Surrogate-model predictions for known or invented materials (not calculations).

ML-r²SCAN+rVV10 shifted to the HSE06 gap predicts that MgS4Zn3 (space group I-42m) has a refractive index at 589 nm of 2.29. ML-r²SCAN shifted to the HSE06 gap + spin-orbit coupling gives CrF6Y (space group Amm2) a refractive index at 589 nm of 1.52. ML-r²SCAN shifted to the HSE06 gap predicts that Sr2Bi2S2Se3 (space group C2/m) has a refractive index at 589 nm of 3.58. ML-r²SCAN+rVV10 shifted to the HSE06 gap predicts that Mn2S5Sc2 (space group Cm) has a refractive index at 589 nm of 2.96. ML-r²SCAN shifted to the HSE06 gap predicts that Ba2SmAlO5 (space group I4/mcm) has a refractive index at 589 nm of 1.95. ML-r²SCAN+rVV10 shifted to the HSE06 gap gives C4H8I4STe (space group P-1) a refractive index at 589 nm of 2.88. ML-r²SCAN shifted to the HSE06 gap gives BaF8PbSr2 (space group I4/mmm) a refractive index at 589 nm of 1.58. ML-r²SCAN+U shifted to the HSE06 gap gives NaO8W2Y (space group P2/c) a refractive index at 589 nm of 2.07. ML-r²SCAN+U shifted to the HSE06 gap gives AgAlMn3O8 (space group Cm) a refractive index at 589 nm of 2.70. ML-r²SCAN shifted to the HSE06 gap + spin-orbit coupling predicts that K4O12SnU3 (space group Im-3m) has a refractive index at 589 nm of 2.17. ML-r²SCAN shifted to the HSE06 gap gives Al2Te3 (space group I-42d) a refractive index at 589 nm of 2.93. ML-r²SCAN shifted to the HSE06 gap predicts that Bi2NpTe5 (space group Pnma) has a refractive index at 589 nm of 4.39. ML-r²SCAN+rVV10 shifted to the HSE06 gap gives Br6InNa2Y (space group R3) a refractive index at 589 nm of 1.94. ML-r²SCAN+rVV10 shifted to the HSE06 gap gives Sr2Ca10SiP8 (space group P42/mcm) a refractive index at 589 nm of 3.28. ML-r²SCAN shifted to the HSE06 gap gives AsCs2F5O (space group I4mm) a refractive index at 589 nm of 1.49. ML-r²SCAN+U shifted to the HSE06 gap gives TlMo2RhF12 (space group R-3) a refractive index at 589 nm of 1.82. ML-r²SCAN shifted to the HSE06 gap predicts that F18In2Mn3Sc (space group P-1) has a refractive index at 589 nm of 1.55. ML-r²SCAN+rVV10 shifted to the HSE06 gap predicts that AgSbS2 (space group C2/c) has a refractive index at 589 nm of 3.25. ML-r²SCAN+U+rVV10 shifted to the HSE06 gap gives K2WI2Br4 (space group Cc) a refractive index at 589 nm of 2.24. ML-r²SCAN shifted to the HSE06 gap gives CoRhSb2Zr2 (space group Pm) a refractive index at 589 nm of 5.20. ML-r²SCAN+rVV10 shifted to the HSE06 gap gives C16H28CuN2Se10S4 (space group P-1) a refractive index at 589 nm of 2.19. ML-r²SCAN shifted to the HSE06 gap predicts that In2Rb2S3 (space group C2/m) has a refractive index at 589 nm of 2.40. an ML model of an independent-particle absorption spectrum (r²SCAN, shifted to HSE06's gap) gives In2Se3Zn (space group Pna21) a refractive index at 589 nm of 3.20. ML-r²SCAN+U shifted to the HSE06 gap gives BaMoO8V2 (space group P-3) a refractive index at 589 nm of 2.25. ML-r²SCAN+rVV10 shifted to the HSE06 gap predicts that C10H16N6O4S (space group P-1) has a refractive index at 589 nm of 1.76. ML-r²SCAN+U shifted to the HSE06 gap predicts that CuHg30NiO32 (space group P4/mmm) has a refractive index at 589 nm of 2.60. ML-r²SCAN shifted to the HSE06 gap gives CaAl2S4 (space group Pbcn) a refractive index at 589 nm of 2.21. ML-r²SCAN+rVV10 shifted to the HSE06 gap predicts that BaLaS2F (space group P4/nmm) has a refractive index at 589 nm of 2.29. ML-r²SCAN shifted to the HSE06 gap predicts that K2Hg2TeO6 (space group C2/m) has a refractive index at 589 nm of 1.99. ML-r²SCAN+rVV10 shifted to the HSE06 gap predicts that S6Sb2ScTl2 (space group P-1) has a refractive index at 589 nm of 3.55. ML-r²SCAN+rVV10 shifted to the HSE06 gap gives PtS2 (space group C2/m) a refractive index at 589 nm of 4.56. ML-r²SCAN shifted to the HSE06 gap predicts that Cd2H2O13V4Zn2 (space group C2/m) has a refractive index at 589 nm of 2.12.